Task: estimate the ML-r2SCAN+rVV10 with HSE06 band edges result for Ga (010) on top of monoclinic tungsten trioxide-type WO3 (001).
Answer: Schottky barrier height for electrons 0.07 eV

Q: What does ML-r²SCAN give for La3Cu6Ag2BRh [R-3]?
A: The estimated band gap is 0.00 eV.